- NaBaScBr6 (space group P-31c, No. 163): ML-r²SCAN+rVV10 hole eff. mass (ab plane) 9 m0
- NaCdAlF6 (space group P-31c, No. 163): ML-r²SCAN hole eff. mass (ab plane) 17 m0
- K4Tl2Zn3Pd3S12 (space group I-42m, No. 121): ML-r²SCAN+rVV10 hole eff. mass (ab plane) 2.2 m0
- Pb2AlTeO6 (space group R-3m, No. 166): ML-r²SCAN hole eff. mass (ab plane) 1.8 m0
- CsRb3Au6S5 (space group P31m, No. 157): ML-r²SCAN+rVV10 hole eff. mass (ab plane) 4 m0
- C8H9MnF8Cs4Sb (space group P4/nmm, No. 129): ML-r²SCAN+rVV10 hole eff. mass (ab plane) 13 m0
- B10O9N4 (space group P-62m, No. 189): ML-r²SCAN hole eff. mass (ab plane) 3 m0
- Zn2Ga2Se5 (space group R3m, No. 160): ML-r²SCAN+rVV10 hole eff. mass (ab plane) 0.5 m0
- TlSrAsCl6 (space group P312, No. 149): ML-r²SCAN+rVV10 hole eff. mass (ab plane) 1.1 m0
- MgHfNi2Bi2 (space group I-42d, No. 122): ML-r²SCAN hole eff. mass (ab plane) 0.3 m0
- NaSrCuF6 (space group P312, No. 149): ML-r²SCAN hole eff. mass (ab plane) 26 m0
- Ag3MnSb3S8 (space group R-3m, No. 166): ML-r²SCAN hole eff. mass (ab plane) 0.5 m0
- Cs4PuS5 (space group I4/m, No. 87): ML-r²SCAN hole eff. mass (ab plane) 6 m0
- Gd2MnO2S2 (space group P-4m2, No. 115): ML-r²SCAN hole eff. mass (ab plane) 1.7 m0
- CaZn(SO4)2 (space group R-3): ML-r²SCAN hole eff. mass (ab plane) 3.0 m0
- Bi4Te3O3 (space group R3m, No. 160): ML-r²SCAN+rVV10 hole eff. mass (ab plane) 0.5 m0
- CdNiBr4 (space group R-3m, No. 166): ML-r²SCAN+U+rVV10 hole eff. mass (ab plane) 1.5 m0
- TlGeSbO6 (space group P4_2/n, No. 86): ML-r²SCAN hole eff. mass (ab plane) 5 m0
- GaAlVF6 (space group P312): ML-r²SCAN+U hole eff. mass (ab plane) 31 m0
- GeSe (space group P4/nmm, No. 129): ML-r²SCAN+rVV10 hole eff. mass (ab plane) 0.14 m0
- La4B6O15 (space group R3, No. 146): ML-r²SCAN hole eff. mass (ab plane) 8 m0
- Tl2Sn(AsO4)2 (space group P-3, No. 147): ML-r²SCAN hole eff. mass (ab plane) 5 m0
- SrAg2(CO3)2 (space group R-3): ML-r²SCAN hole eff. mass (ab plane) 4 m0
- ordered LiAl0.5Ga0.5S2 (space group I-4, No. 82): ML-r²SCAN hole eff. mass (ab plane) 1.3 m0